Machine-learning estimates, not calculations

Fm-3m Rh2P(100) on Pm-3m HfRu(111); surrogate r2SCAN+rVV10; work of separation: 4.83 J/m²
bcc Cs(110)/A15 Cr₃Si(110) stack; surrogate r2SCAN+rVV10; work of separation: 1.02 J/m²
hexagonal ZnS(0001)A [4H polytype]/cubic BaF₂(111) stack; surrogate r2SCAN+rVV10; work of separation: 0.55 J/m²
orthorhombic Pt₃Ge₂(100)/trigonal Ho₂O₂Se(0001) stack; surrogate r2SCAN+rVV10 (remark: this method failed a lab check: work of separation); work of separation: 1.28 J/m²
cubic TaN(100)/anti-ThCr2Si2-type La₂BiO₂(103) stack; surrogate r2SCAN+rVV10; work of separation: 1.51 J/m²
fcc Cu(110)/tetragonal BaHfN₂(001) stack; surrogate r2SCAN+rVV10 (remark: this method failed a lab check: work of separation); work of separation: 1.09 J/m²
P-4m2 Ga2AsP(001) [zincblende (100)] on Pnma LaScO3(100); surrogate r2SCAN+rVV10; work of separation: 1.04 J/m²
cubic FeS₂(100)/cubic CaO(100) stack; surrogate r2SCAN+rVV10; work of separation: 0.56 J/m²
I-42d ZnGeAs2(100) on P4/nmm SmSF(001); surrogate r2SCAN+rVV10; work of separation: 0.75 J/m²
P42/mnm MoO2(100) on Fm-3m Pb(110); surrogate r2SCAN+rVV10; work of separation: 0.69 J/m²
P63/mcm Mn5Ge3(10-10) on I-43d Th3P4(110); surrogate r2SCAN+rVV10 (remark: this method failed a lab check: work of separation); work of separation: 1.92 J/m²
tetragonal Hf₃Si₂(100)/cubic LaMg(110) stack; surrogate r2SCAN+rVV10; work of separation: 2.46 J/m²
WC-type MoP(0001)/fcc Pd(111) stack; surrogate r2SCAN+rVV10; work of separation: 4.74 J/m²
tetragonal TiAl₃(101)/hexagonal WC(11-20) stack; surrogate r2SCAN+rVV10; work of separation: 4.17 J/m²
α-Ti₃AlC₂(0001)/fcc Cu(110) stack; surrogate r2SCAN+rVV10; work of separation: 4.03 J/m²
Pnma CaH2(011) on I-42m Cu2CdGeTe4(103); surrogate r2SCAN+rVV10; work of separation: 0.82 J/m²